These calculated values have been blurred a little, so none is exact

Task: estimate the approximate HSE06 result for Sr on Zr's site next to Sr on Zr's site in monoclinic ZrO2 (remark: the host may rearrange around Sr_Zr–Sr_Zr(0); the host may rearrange around Sr_Zr–Sr_Zr(-2)).
Answer: 0/-2 level relative to the VBM 1.55 eV

Q: What does approximate HSE06 give for Ba substituting for Hf next to Ta on the Hf site in monoclinic HfO2 (remark: the host may rearrange around Ba_Hf–Ta_Hf(+1); the host may rearrange around Ba_Hf(0))?
A: The reaction energy gain for Ba_Hf(0) + Ta_Hf(+1) → Ba_Hf–Ta_Hf(+1) is 0.55 eV.

Task: estimate the approximate HSE06 result for the nearest-neighbour pair of C occupying one O site and the O vacancy in α-quartz SiO2 (space group P3221) (remark: C_O–v_O(0) has rearranged away from the named sites; C_O–v_O(-1) has rearranged away from the named sites).
Answer: ε(0/-1) measured down from the conduction band edge 3.66 eV

Task: estimate the approximate HSE06 result for the nearest-neighbour configuration of F at a site normally held by C and the Si vacancy in 4H-SiC (remark: v_Si can rearrange into a lower defect).
Answer: charge-neutral pair binding energy 5.59 eV

Task: estimate the approximate HSE06 result for Hf substituting for Al next to Ti replacing an Al atom in wurtzite AlN (space group P63mc).
Answer: binding energy when E_F lies at mid-gap -0.53 eV

Q: What does approximate HSE06 give for one Sc atom in place of a host Hf atom paired with a single Ta atom replacing Hf at nearest-neighbour distance in HfZrO4 (space group Pc) (an ordered alloy)?
A: The energy of the +1/0 transition above the valence band top is 0.35 eV.